Machine-learning estimates (not first-principles results):

## monoclinic Y-Ga-Rh compound Y₁₅Ga₂₄Rh₂ in C2/m
ML-r²SCAN results
imaginary part of the dielectric function at 633 nm: 23.0